Within ML-r2SCAN+rVV10, the (01-12) surface of SnIn [R-3m] is found to have a work function of 4.13 eV. Within ML-r2SCAN, Ni2NdP2 [P4/nmm, No. 129] is found to have a shear modulus of 79 GPa. Ba5O10V2 (1 0 0) [P42_12, No. 90] was studied in ML-r2SCAN, where its ionization energy equals 3.74 eV. Fr6Cs5Na4Al3As2P6 [P3m1] was studied in ML-DD-RSH-CAM with spin-orbit coupling, where its estimated band gap equals 1.55 eV.